A machine-learned model estimated all of the following values to approximate the stated functional; they are not calculations or measurements. Some random noise has been added.

For the binding energy (positive if they attract) (between neutral defects) for a F–N defect pair (F$_{\mathrm{Ge}}$–N$_{\mathrm{i}}$) in diamond-cubic Ge, the ML-hybrid DFT (HSE06) value is 2.62 eV.
The predicted binding energy (positive if they attract) (between neutral defects) for Br on Ge's site next to interstitial Li in diamond-cubic Ge (Fd-3m), using ML-hybrid DFT (HSE06), is about 1.27 eV.
Note on a pair made of a substitutional fluorine atom and lithium in an interstitial position in α-germanium: binding energy (positive if they attract) (between neutral defects) with ML-hybrid DFT (HSE06) is about 1.4 eV.
In the case of a nearest-neighbor Hf_{Si}–Sr_{Si} pair in zincblende SiGe (ordered alloy structure), the binding energy Eb (> 0 is attractive) for neutral pair from neutral constituents from ML-hybrid DFT (HSE06) is 0.8 eV.
The predicted attachment energy (one extra neutral interstitial joining a neutral cluster, positive if bound) for a single Mo interstitial bound to a monovacancy with two S substituted in its first shell in diamond cubic Si (Fd-3m), using ML-hybrid DFT (HSE06), is 2.4 eV.
Using ML-hybrid DFT (HSE06), we find that the trapping energy (energy released when the neutral cluster binds one more neutral interstitial) for the complex formed when the W interstitial joins a cluster of three Al substituted next to a vacancy in diamond-cubic Ge (Fd-3m) is 3.57 eV.
